Machine-learning estimates, not calculations

## Ni$_{3}$Si(100)/RbI(100) junction
ML-predicted r2SCAN+rVV10 results
remark: this method failed a lab check: work of separation
separation work: 0.78 J/m2

## monoclinic BiVO$_{4}$(11$\bar{1}$)/CaF$_{2}$(111) junction
ML-predicted r2SCAN+rVV10 results
separation work: 0.42 J/m2